Ca2P2O7 [C2/m], at 300 K by ML-r2SCAN meta-GGA => lattice contribution to thermal conductivity in the isotopically pure limit 4.7 W/(m·K)
trigonal ordered In0.25Ga0.75Te [P3m1], neutral vacant Te site, Te-rich by ML-r²SCAN+rVV10 => energy of formation 2.08 eV